Provenance: each value below was estimated by a machine-learned model emulating the named method, and none was calculated or measured. Some random noise has been added.

What does ML-predicted HSE06 give for the interstitial trapping energy of the complex formed when one B atom in an interstitial position joins a cluster of one P substituted next to a vacancy in silicon (remark: all defects neutral)? 6.7 eV.
The table lists the ML-predicted HSE06 attachment energy (one extra neutral interstitial joining a neutral cluster, positive if bound) for one S atom in an interstitial position trapped by the Mg2V cluster in silicon as 4.5 eV.
The binding energy (neutral pair relative to its separate neutral parts, positive if bound) for a pair of adjacent defects in Ge comprising a single N interstitial and N on a host lattice site, according to ML-predicted HSE06, is about 2.1 eV.
System: Ge occupying one Si site at the boundary between Si(111) and a film of HfN (remark: an idealized interface); functional: ML-predicted r2SCAN; segregation energy (dopant energy at the best interface site minus that inside the semiconductor): about -0.4 eV.
Q: What is the ML-predicted r2SCAN bulk-to-interface segregation energy for the Pt3Si/SiGe(001) heterointerface hosting P on the Si sublattice (remark: an idealized interface)? A: about -1.2 eV.
For a defect pair in AlAs with Cu substituting for Al next to Mo at a site normally held by Al (remark: all defects neutral), ML-predicted HSE06 gives the defect-pair binding energy as about 0.6 eV.
Entry for the Sn2Sb2V cluster in silicon: ML-predicted HSE06 total binding energy (fully separated minus clustered, neutral charge states throughout) = about 5.0 eV.
The binding energy (drop in energy from two distant neutral defects to one neutral pair) obtained with ML-predicted HSE06 for Ta on the N sublattice and one Sb atom in place of a host O atom on neighbouring sites in orthorhombic Si2N2O is 0.7 eV.
Evaluating the binding energy (cost of moving the two defects far apart, all species neutral) for interstitial Cu directly beside one F atom in place of a host Se atom in zinc-blende ZnSe with ML-predicted HSE06 gives about 0.6 eV.
ML-predicted HSE06 | the Zn interstitial next to an interstitial Ag atom in SiO2 (P3221) | binding energy (separated minus paired, all defects neutral) | -0.24 eV
Q: What is the ML-predicted r2SCAN interfacial segregation energy for a single Nb interstitial at the buried interface of Pt3Sn (relaxed from COD 1523555)-covered Ge(001) (remark: an idealized interface)? A: -2.63 eV.
In the case of In substituting for Si at an interface site in the IrGe/Si(111) stack (remark: an idealized interface), the interface segregation energy (lowest-energy interface site minus semiconductor bulk site) from ML-predicted r2SCAN is about -0.6 eV.
Next is the Sn-on-Ge substitution at the interface that Ge(001) forms with ZrSi (remark: an idealized interface), where ML-predicted r2SCAN puts the bulk-to-interface transfer energy (dopant energy at the best interface site minus that in the semiconductor) at -0.7 eV.
The table lists the ML-predicted r2SCAN interface segregation energy for an extra C atom between lattice sites at the interface between LaZn and SiGe(110) (remark: an idealized interface) as -3.0 eV.
